Predictions of a model fitted to DFT for materials that may not exist (not calculations)

- Ba2ThO4 (Pbam), (010) surface: ML-r2SCAN surface energy 0.76 J/m^2
- Al3MgNi6 (I4/m, #87), (100) face: ML-r2SCAN surface energy 1.94 J/m^2
- Cu4MgSc5 (P4/m, #83), (001) face: ML-r2SCAN surface energy 1.36 J/m^2
- Ag2OsTh3 (C2/m, #12), (001) face: ML-r2SCAN surface energy 0.96 J/m^2